Estimates for ideal, clean interfaces

ML-predicted r2SCAN+rVV10 run on zinc-blende ZnTe(110) on top of cubic BaZrO₃(100) finished: work of separation = 0.54 J/m²
ML-predicted r2SCAN+rVV10 run on B20 PdGa(110) on top of orthorhombic NiGe(101) finished: work of separation = 2.64 J/m²
ML-predicted r2SCAN+rVV10 run on Im-3m Ta(100) on P42/mnm FeF2(101) (remark: this method failed a lab check: work of separation) finished: work of separation = 2.59 J/m²
ML-predicted r2SCAN+rVV10 run on cubic LuPd(110) on top of CsCl-type HoHg(110) finished: work of separation = 2.2 J/m²
ML-predicted r2SCAN+rVV10 run on cubic YIr₂(100) on top of orthorhombic La₃TaO₇(100) (remark: this method failed a lab check: work of separation) finished: work of separation = 2.41 J/m²
ML-predicted r2SCAN+rVV10 run on P6/mmm ThIr5(0001) on Fd-3m LaRh2(111) finished: work of separation = 4.31 J/m²
ML-predicted r2SCAN+rVV10 run on Pm-3n Nb3Au(111) on R-3m Ca2PI(0001) (remark: this method failed a lab check: work of separation) finished: work of separation = 0.59 J/m²
ML-predicted r2SCAN+rVV10 run on cubic NbO(100) on top of tetragonal TiSb₂(110) finished: work of separation = 2.4 J/m²
ML-predicted r2SCAN+rVV10 run on Cu₃Au(111) on a Ta-terminated Ta₂AlC(0001) substrate (remark: this method has passed no lab check, and failed one on pairs that react) finished: work of separation = 4.14 J/m²
ML-predicted r2SCAN+rVV10 run on rhombohedral Y₂C(101̄4) on top of cubic LuS(100) finished: work of separation = 2.25 J/m²
ML-predicted r2SCAN+rVV10 run on I-4 Cu2ZnGeTe4(001) on I4/m Ba2CaWO6(001) finished: work of separation = 1.12 J/m²
ML-predicted r2SCAN+rVV10 run on tetragonal MoSi₂(001) on top of tetragonal YB₄(001) finished: work of separation = 3.11 J/m²
ML-predicted r2SCAN+rVV10 run on RuAl(110) on a SrMoO₄(112) substrate (remark: this method failed a lab check: a work of adhesion's change between two substrates) finished: work of separation = 0.82 J/m²
ML-predicted r2SCAN+rVV10 run on Fm-3m Cu(111) on R-3c TeO3(0001) (remark: this method failed a lab check: work of separation) finished: work of separation = 2.91 J/m²
ML-predicted r2SCAN+rVV10 run on orthorhombic Na₃AgO₂(110) on top of orthorhombic Sr₂In₂O₅(100) finished: work of separation = 1.98 J/m²
ML-predicted r2SCAN+rVV10 run on P4/nmm InBi(001) on Fm-3m LaBi(100) finished: work of separation = 0.64 J/m²